Estimates for ideal, clean interfaces

With ML-predicted r2SCAN+rVV10, we obtain for B2 TbMg(110) grown on monoclinic Ni5Ge3(100) a work of separation of 3.08 J/m².

Calculations on Pnma MgB4(101) on R-3m RbHoSe2(10-14) with ML-predicted r2SCAN+rVV10 yield a work of separation of 1.38 J/m².

Calculations on WC-type MoP(10-11) grown on trigonal Ag2BaS2(10-11) with ML-predicted r2SCAN+rVV10 (remark: this method failed a lab check: work of separation) yield a work of separation of 1.49 J/m².

With ML-predicted r2SCAN+rVV10, we obtain for tetragonal Hf3Si2(100) grown on orthorhombic GeSe(100) (remark: this method failed a lab check: work of separation) a work of separation of 2.49 J/m².

With ML-predicted r2SCAN+rVV10, we obtain for orthorhombic PtGe(001) grown on orthorhombic InSbS3(001) (remark: this method failed a lab check: work of separation) a work of separation of 0.62 J/m².

With ML-predicted r2SCAN+rVV10, we obtain for Bi(0001) on an olivine-structured BeAl2O4(100) substrate (remark: this method failed a lab check: a work of adhesion's change between two substrates) a work of separation of 0.56 J/m².

With ML-predicted r2SCAN+rVV10, we obtain for P63/mmc Hf2S(10-12) on P4/mmm CuAu(001) a work of separation of 3.74 J/m².

Calculations on cubic ZrC(100) grown on tetragonal ZnSnAs2(110) with ML-predicted r2SCAN+rVV10 (remark: this method failed a lab check: work of separation) yield a work of separation of 1.03 J/m².

Calculations on Fm-3m KCl(100) on P4/nmm LaCuOS(001) with ML-predicted r2SCAN+rVV10 yield a work of separation of 0.49 J/m².

Calculations on tetragonal GeO2(100) grown on cubic KMgF3(110) with ML-predicted r2SCAN+rVV10 yield a work of separation of 0.34 J/m².

Calculations on cubic DyH2(111) grown on rhombohedral RbPrSe2(10-14) with ML-predicted r2SCAN+rVV10 (remark: this method failed a lab check: work of separation) yield a work of separation of 0.69 J/m².

Calculations on hexagonal TaSi2(0001) grown on cubic SrCl2(111) with ML-predicted r2SCAN+rVV10 (remark: this method failed a lab check: work of separation) yield a work of separation of 1.06 J/m².